orthorhombic Ga2ZrN3 [Immm, #71] | ML-r²SCAN | phonon-limited resistivity at 300 K 37 μΩ cm
MgxZn1−xO (x = 0.3125)/In0.125Al0.4375Ga0.4375N, strained to Al0.5625Ga0.4375N (0001) | ML-HSE06 + SOC (remark: this method failed a lab check) | hole barrier from the first layer into the second 0.0 eV